Learned estimates of DFT results for materials that may not exist (not first-principles results):

According to ML-r2SCAN+U, rhombohedral SrCaTaF₆ (R-3m) has a K0 of 66 GPa. At the ML-r²SCAN level, trigonal Sc₂Sn₁₀Ir₆Rh (P31m) shows a K0 of 134 GPa.